However they are worded, all statements below give machine-learned estimates of the named method's results, not calculations or measurements. Some random noise has been added.

The ML-DFT-HSE06 result for the binding energy of the complex (positive means attraction) for neutral defects of Re on B's site next to interstitial Nb in h-BN (P63/mmc) is 2.4 eV.
In the case of a defect pair of the arsenic vacancy and interstitial fluorine in CuAu-I ordered In0.5Ga0.5As (an ordered alloy), the complex binding energy (positive if bound) for neutral defects from ML-DFT-HSE06 is 2.4 eV.
Based on ML-DFT-r2SCAN, the relaxed separation work (lower of the values for leaving the impurity on the film or on the substrate) for the In(101)/MoSi-terminated Mo3Si(001) (A15 type) interface with 9.3e14 B atoms per square centimetre (remark: not checked against measurements) is estimated at 1.7 J m-2.
The value we adopt for the ML-DFT-HSE06 association energy (energy released on pairing) for neutral defects of the Hf-Sn pair (Hf_Si–Sn_Si) in zinc-blende Si₀.₅Ge₀.₅ (F4̄3m, alloy in an ordered configuration) is 0.5 eV.
For reference, the ML-DFT-r2SCAN interfacial work of separation for YOF(0001) (rhombohedral oxyfluoride type) coated with Bi(0001), with 9.8 atoms/nm² of B at the boundary (remark: not checked against measurements) is 0.1 J m-2.
